These calculated values have been blurred a little, so none is exact.

The approximate r2SCAN energy relative to the main interface site (in place of Si, in the first atomic layer of Si) for sulfur substituted for germanium or silicon at the interface of Si0.75Ge0.25 grown on Si(001) (1.69 x 10^14 cm^-2) (remark: the alloy is an ordered stand-in) is about 0.12 eV.
Our approximate HSE06 estimate of the energy relative to the main interface site (in place of As, in the interior of In0.5Al0.5As) for tellurium substituted for arsenic or phosphorus at the interface between In0.5Al0.5As and the InP(001) substrate (1.43 x 10^14 cm^-2) is about 0.09 eV.
Approximate HSE06 energy relative to the main interface site (in place of Ga, in the interior of In0.5Ga0.5P) for Sn in place of Al, Ga or In at the interface of In0.5Al0.5P on In0.5Ga0.5P(001) (1.55×10¹⁴ per cm²): 0.02 eV.
Question: For the GaP/Si(001) heterojunction with Be replacing an interfacial Si atom (1.69 x 10^14 cm^-2), what is the energy relative to the main interface site (in place of Si, in the seventh atomic layer of Si) in approximate r2SCAN? Answer: 1.00 eV.
According to approximate HSE06, the energy relative to the main interface site (in place of Si, in the first atomic layer of Si) for tin substituted for germanium or silicon at the interface of Si0.5Ge0.5 grown on Si(110) (1.19 x 10^14 cm^-2) (remark: the alloy is an ordered stand-in) equals 0.02 eV.
The approximate HSE06 value of the energy relative to the main interface site (in place of N, in the second atomic layer of GaN) for substitutional O on the N site at the Al0.25Ga0.75N/GaN(0001) interface (2.85 x 10^14 cm^-2) is 0.0 eV.
Turning to the hydrogen interstitial at the interface between InAs and the GaSb(001) substrate (1.33 x 10^14 cm^-2), the approximate r2SCAN energy relative to the main interface site (as an interstitial, in the interior of InAs) amounts to 0.05 eV.
Method: approximate r2SCAN; property: energy relative to the main interface site (in place of Ga, in the interior of GaAs); structure: Ge in place of Al or Ga at the interface of AlAs on GaAs(001) (1.56×10¹⁴ per cm²); value: about 0.06 eV.
Q: What is the approximate r2SCAN energy relative to the main interface site (as an interstitial, in the interface) for H_i at the GaP/Si(001) heterointerface (1.69 x 10^14 cm^-2)? A: 0.0 eV.
If you need the energy relative to the main interface site (in place of Al, in the interior of Al0.25Ga0.75As) for cadmium substituted for aluminum or gallium at the interface between Al0.25Ga0.75As and the GaAs(001) substrate (1.56 x 10^14 cm^-2), approximate r2SCAN gives about 0.05 eV.
If approximate r2SCAN is used for aluminum substituted for gallium or indium at the interface between In0.5Ga0.5P and the GaAs(001) substrate (1.56 x 10^14 cm^-2), the resulting energy relative to the main interface site (in place of In, in the first atomic layer of In0.5Ga0.5P) is about 0.1 eV.
If approximate r2SCAN is used for Sn_Ge or Sn_Si at the Si0.5Ge0.5/Ge(001) heterointerface (1.55 x 10^14 cm^-2) (remark: the alloy is an ordered stand-in), the resulting energy relative to the main interface site (in place of Ge, in the sixth atomic layer of Ge) is -0.04 eV.
Note that the approximate r2SCAN energy relative to the main interface site (in place of P, in the fourth atomic layer of InP) for carbon substituted for arsenic or phosphorus at the interface between In0.5Ga0.5As and the InP(001) substrate (1.43 x 10^14 cm^-2) is about 0.17 eV.
Method: approximate HSE06; property: energy relative to the main interface site (in place of In, in the interior of In0.5Al0.5P); structure: an interfacial Sn impurity occupying the Al, Ga or In site in the In0.5Al0.5P-on-In0.5Ga0.5P(001) heterostructure (1.55 x 10^14 cm^-2); value: about -0.02 eV.
With exchange and correlation described by approximate r2SCAN, the energy relative to the main interface site (in place of As, in the first atomic layer of In0.5Al0.5As) for bismuth substituted for arsenic or phosphorus at the interface between In0.5Al0.5As and the InP(001) substrate (1.43 x 10^14 cm^-2) is about 0.09 eV.
Note that the approximate r2SCAN energy relative to the main interface site (as an interstitial, in the interior of Si) for the Cu interstitial at the interface between Ge and the Si(110) substrate (1.59 x 10^14 cm^-2) (remark: another sort of site lies lower) is about 0.00 eV.
We consider Sn substituting for Ge or Si at the Ge/Si(110) heterointerface (1.59 x 10^14 cm^-2), for which the approximate r2SCAN energy relative to the main interface site (in place of Ge, in the second atomic layer of Ge) is about 0.03 eV.
